Q: What does ML-DFT (r2SCAN) give for Rb2Al2O9As2 (#2)?
A: The maximum polar-mode LO frequency ω_LO is 1039 1/cm.

Q: What does ML-r2SCAN+rVV10 and r2SCAN give for HgGa3In3Sr2Te12 (#24)?
A: The maximum polar-mode LO frequency ω_LO is 222 1/cm.

Q: What does ML-r2SCAN and r2SCAN+rVV10 give for Sr6As3N (#148)?
A: The maximum polar-mode LO frequency ω_LO is 351 1/cm.

Q: What does ML-DFT (r2SCAN) give for HfK2F6 (#164)?
A: The maximum polar-mode LO frequency ω_LO is 595 1/cm.

Task: estimate the ML-r2SCAN and HSE06 result for Cd2CuO2(CO3) (I4/m).
Answer: maximum polar-mode LO frequency ω_LO 1509 1/cm

Task: estimate the ML-r2SCAN+rVV10 and r2SCAN result for BaMoS4 (P-3m1).
Answer: maximum polar-mode LO frequency ω_LO 494 1/cm

Task: estimate the ML-DFT (r2SCAN) result for PbGeAs2O8 (#15).
Answer: maximum polar-mode LO frequency ω_LO 942 1/cm

Task: estimate the ML-DFT (r2SCAN) result for AlInAg2Se3S (#1).
Answer: maximum polar-mode LO frequency ω_LO 429 1/cm

Task: estimate the ML-r2SCAN+U and HSE06 result for CaB4O7 (#63).
Answer: maximum polar-mode LO frequency ω_LO 1405 1/cm

Task: estimate the ML-DFT (r2SCAN) result for NaCu2VTe4 (P-42m).
Answer: maximum polar-mode LO frequency ω_LO 299 1/cm

Q: What does ML-r2SCAN and r2SCAN+rVV10 give for KCd2SeO3Cl3 (#36)?
A: The maximum polar-mode LO frequency ω_LO is 854 1/cm.

Task: estimate the ML-r2SCAN+rVV10 and r2SCAN result for CsInTe2 (I4/mcm).
Answer: maximum polar-mode LO frequency ω_LO 180 1/cm

Q: What does ML-DFT (r2SCAN) give for SO3 (Pbcn)?
A: The maximum polar-mode LO frequency ω_LO is 1495 1/cm.

Q: What does ML-DFT (r2SCAN) give for HfF4 (#14)?
A: The maximum polar-mode LO frequency ω_LO is 653 1/cm.

Q: What does ML-r2SCAN+rVV10 and r2SCAN give for GaYAs2S8 (#38)?
A: The maximum polar-mode LO frequency ω_LO is 469 1/cm.

Q: What does ML-r2SCAN and r2SCAN+rVV10 give for Mg4SiAs4PSe9 (#1)?
A: The maximum polar-mode LO frequency ω_LO is 449 1/cm.

Task: estimate the ML-DFT (r2SCAN) result for K3SiF7 (Cm).
Answer: maximum polar-mode LO frequency ω_LO 799 1/cm

Task: estimate the ML-DFT (r2SCAN) result for V3CaLiO9 (#188).
Answer: maximum polar-mode LO frequency ω_LO 1028 1/cm

Task: estimate the ML-r2SCAN+rVV10 and r2SCAN result for AgLaCaTe2S (#63).
Answer: maximum polar-mode LO frequency ω_LO 255 1/cm

Task: estimate the ML-r2SCAN+rVV10 and r2SCAN result for MgRbBr3 (#194).
Answer: maximum polar-mode LO frequency ω_LO 320 1/cm

Q: What does ML-DFT (r2SCAN) give for ZrSc2PtO6 (#12)?
A: The maximum polar-mode LO frequency ω_LO is 764 1/cm.

Task: estimate the ML-r2SCAN and r2SCAN+rVV10 result for KGe2Br5 (#140).
Answer: maximum polar-mode LO frequency ω_LO 221 1/cm

Task: estimate the ML-DFT (r2SCAN) result for Al5Sb3Ir2Se12 (#4).
Answer: maximum polar-mode LO frequency ω_LO 423 1/cm

Q: What does ML-r2SCAN+U and HSE06 give for V9Zn4Cu6O20 (P2/m)?
A: The maximum polar-mode LO frequency ω_LO is 737 1/cm.

Task: estimate the ML-r2SCAN and r2SCAN+rVV10 result for ZrGeTe3S (#36).
Answer: maximum polar-mode LO frequency ω_LO 351 1/cm

Q: What does ML-DFT (r2SCAN) give for P2Te3O11 (#14)?
A: The maximum polar-mode LO frequency ω_LO is 1185 1/cm.

Task: estimate the ML-r2SCAN+rVV10 and r2SCAN result for USr2Tl3S6 (#12).
Answer: maximum polar-mode LO frequency ω_LO 315 1/cm

Q: What does ML-DFT (r2SCAN) give for gamma-K2CO3?
A: The maximum polar-mode LO frequency ω_LO is 1537 1/cm.

Task: estimate the ML-r2SCAN+rVV10 and r2SCAN result for CaMg2BiP (P3m1).
Answer: maximum polar-mode LO frequency ω_LO 334 1/cm

Task: estimate the ML-DFT (r2SCAN) result for In3Cd6Al2ScO15 (#2).
Answer: maximum polar-mode LO frequency ω_LO 759 1/cm

Q: What does ML-DFT (r2SCAN) give for Y3Mg2Si2Se3O9 (P-1)?
A: The maximum polar-mode LO frequency ω_LO is 1032 1/cm.

Task: estimate the ML-DFT (r2SCAN) result for Al6ZnO10 (#8).
Answer: maximum polar-mode LO frequency ω_LO 922 1/cm